Surrogate-model predictions

The In vacancy immediately neighbouring a single Ca atom replacing In in bixbyite In2O3 was studied in ML-predicted HSE06 (remark: shallow levels aren't counted), where its 0/-1 thermodynamic level (from VBM) equals 1.48 eV.
W substituting for Si and one Ga atom in place of a host Si atom side by side in diamond cubic Si in Fd-3m was studied in ML-HSE06 (remark: shallow levels aren't counted), where its thermodynamic charge transition level (+1/0) from the valence band equals 1.05 eV.
Within ML-HSE06, the Li interstitial and one C atom in an interstitial position on neighbouring sites in wurtzite GaN (remark: shallow levels aren't counted) is found to have a transition level above valence band (+1/0) of 2.31 eV.
Within ML-predicted HSE06, As substituting for N paired with Ti at a B site in cubic BN (remark: shallow levels aren't counted) is found to have a +1/0 charge-state transition energy above the VBM of 3.7 eV.